Q: What does ML-r2SCAN with hybrid band edges give for amorphous Hf2Al2O7 on monolayer MoTe2 (remark: a learned potential made the glass; this method failed a lab check)?
A: The conduction band lineup (Hf₂Al₂O₇ measured from MoTe₂) is 1.8 eV.

Task: estimate the ML-r2SCAN+rVV10 result for a-Lu–Si–Al–O (21.1 at.% Lu, 12 at.% Si, 4.5 at.% Al and 62.4 at.% O) (remark: a learned potential made the glass).
Answer: density 6.5 g/cm3

Task: estimate the ML model of a dielectric-dependent hybrid with spin–orbit coupling result for PbTi₀.₂₅Ge₀.₇₅O₃/Ba₀.₅Ca₀.₅HfO₃ (substrate: YInO₃(001)) (remark: this method failed a lab check).
Answer: conduction band lineup (Ba₀.₅Ca₀.₅HfO₃ measured from PbTi₀.₂₅Ge₀.₇₅O₃) 2.3 eV

Q: What does an ML model of the study of adsorption in HSE06+D4 (starting from r2SCAN+rVV10's structures) give for Al₄Sb₂Te₂Se (301̄) (space group P2₁/m)?
A: The HSE06-D4 adsorption energy of CO is -0.6 eV.

Q: What does ML-r2SCAN meta-GGA give for BeAu₂SiS₄ (101) (space group I222)?
A: The ionisation energy is 6.1 eV.

Q: What does ML-r2SCAN meta-GGA give for PdCu₃ on top of 4H-SiC(0001̄)?
A: The interface energy is 1.3 J/m^2.

Task: estimate the ML-r2SCAN meta-GGA result for ZrAgAl (space group P6̄2m).
Answer: predicted band gap 0.0 eV

Task: estimate the ML-r2SCAN+rVV10 with HSE06 band edges result for SrMoO₄(001) (scheelite type) with a Cu(001) overlayer.
Answer: n-type barrier height 0.8 eV